Ca3Sm7Al3Bi3Mo7O42 (P21/m) was studied in ML-r²SCAN+U, where its ΔH<sub>f</sub> equals -2.79 eV/atom.
Li<sub>5</sub>Be<sub>15</sub>Ir<sub>3</sub>Au<sub>3</sub> (Fmmm) was studied in ML-DFT-r2SCAN, where its estimated E<sub>g</sub> equals 0.00 eV.
Cs<sub>14</sub>K<sub>7</sub>MnTlRh<sub>7</sub>F<sub>45</sub>(221) surface (P-1) was studied in ML-r²SCAN+U, where its E<sub>surf</sub> equals 0.29 J m-2.
Ra<sub>4</sub>ZrTi<sub>2</sub>SnO<sub>12</sub> (R-3m) was studied in ML-DFT-HSE06, where its ΔH<sub>f</sub> equals -2.92 eV/atom.
The (001) surface of La3In5GaAu (I4mm) was studied in ML-r²SCAN+rVV10, where its electron work function equals 3.58 eV.
Within ML-r²SCAN+U, orthorhombic perovskite ScYO<sub>3</sub>(001) surface (from the bulk band edges) is found to have an ionization potential (IP) of 6.01 eV.
a-Nb–P–Te (4 at.% Nb, 62 at.% P and 34 at.% Te) was studied in ML-r²SCAN with HSE06's shift (remark: a learned potential made the glass; this method failed a lab check), where its estimated optical band gap E<sub>g</sub> from the Tauc plot equals 0.63 eV.
Within ML-HSE06+SOC, the interface of AlP with In<sub>0.5</sub>Al<sub>0.3125</sub>Ga<sub>0.1875</sub>As<sub>0.8125</sub>P<sub>0.1875</sub>, (001) orientation, at the in-plane lattice constant of GaAs (remark: this method failed a lab check) is found to have a barrier height for electrons going from AlP to In<sub>0.5</sub>Al<sub>0.3125</sub>Ga<sub>0.1875</sub>As<sub>0.8125</sub>P<sub>0.1875</sub> of 0.32 eV.
Within ML-DFT-r2SCAN, the interface between Au<sub>3</sub>Ga and a-Al<sub>2</sub>O<sub>3</sub> (remark: a learned potential made the glass; this method failed a lab check) is found to have a WF_eff of 4.42 eV.
Within ML-DFT-r2SCAN, CsMg<sub>4</sub>SbTe<sub>3</sub> (P2<sub>1</sub>) (temp. 300 K) is found to have a monoisotopic lattice thermal conductivity of 1.06 W/mK.
LaBiO<sub>4</sub>(112) surface (I4<sub>1</sub>/a) (from the bulk band edges) was studied in ML-DFT-HSE06, where its ionization potential (IP) equals 7.71 eV.
Within ML-DFT-r2SCAN, the Ta<sub>2</sub>Ni/Si(100) interface, with Li segregation is found to have an interface energy per unit area of 0.22 J m-2.
Within ML-r²SCAN+rVV10 with HSE06 band edges, Sc-site O (OSc) in Sc<sub>3</sub>WN<sub>5</sub> (P2<sub>1</sub>/m) (remark: further charges may be stable) is found to have an E(0/1-) - E<sub>VBM</sub> of 1.19 eV.
NbAu<sub>7</sub>(112) surface (I4/mmm) was studied in ML-DFT-r2SCAN, where its E<sub>surf</sub> equals 1.08 J m-2.
Within ML-r²SCAN+rVV10, a film of tetragonal PbTiO<sub>3</sub>(210) on NiO(100) (remark: this method failed a lab check) is found to have a work per unit area to separate the interface into two free surfaces of 1.51 J m-2.
Y<sub>2</sub>InAl<sub>2</sub>(201) surface (P4/mbm) was studied in ML-r²SCAN+rVV10, where its electron work function equals 3.90 eV.
Within ML-DFT-r2SCAN, a-Hf-La-O-N (cation ratio Hf:La = 71:29, N/(N+O) = 0.06) (remark: a learned potential made the glass) is found to have a DC dielectric constant of 21.5.
MnIr<sub>4</sub>AuGa<sub>2</sub> (P4/mmm) was studied in ML-DFT-r2SCAN, where its estimated E<sub>g</sub> equals 0.00 eV.
a Ga(001) contact to TeO<sub>3</sub>(0001) was studied in ML-r²SCAN+rVV10 with HSE06 band edges (remark: this method failed a lab check), where its Schottky barrier Φ<sub>n</sub> equals -0.30 eV.
monolayer h-BN on Mo(111) was studied in ML-r²SCAN+rVV10, where its unrelaxed work of adhesion equals 0.52 J m-2.
Within ML-DFT-r2SCAN, TiSnPdRh (P-3m1) is found to have a plasma frequency ω<sub>p</sub> of 3.39 eV.
Cu<sub>3</sub>Ga<sub>3</sub>SiSe<sub>8</sub> (P1) was studied in ML-DFT-HSE06, where its estimated E<sub>g</sub> equals 1.81 eV.
Within ML-r²SCAN+rVV10, bilayer HfTeSe (remark: this method failed a lab check) is found to have an energy per unit area required to separate the layers of 0.287 J m-2.
Rh6PtAl2 (P-62m) was studied in ML-PBEsol+SOC, where its intrinsic resistivity at 300 K equals 55 uOhm cm.